Compound  Space group  System  Method  Remark  Result
MoSe₂  P6₃/mmc  tungsten replacing molybdenum, optimal growth conditions for forming the defect  ML-r²SCAN+rVV10 with HSE06 band edges  further charges may be stable  defect formation energy with E_F halfway between the VBM and CBM 0.02 eV
YGa₂ on 4H-SiC(0001)  -  -  ML-r²SCAN with HSE06 band edges  this method failed a lab check  n-type Schottky barrier height 1.29 eV
HfO₂  C2/m  interstitial hafnium, optimal growth conditions for forming the defect  ML-r²SCAN with HSE06 band edges  further charges may be stable  defect formation energy with E_F halfway between the VBM and CBM -1.27 eV
largely disordered SrTi on top of ZrO₂, with 7 O/nm² at the interface  -  -  ML-DFT (r2SCAN)  a learned potential made the glass  unrelaxed interfacial separation energy per unit area 3.59 J m⁻²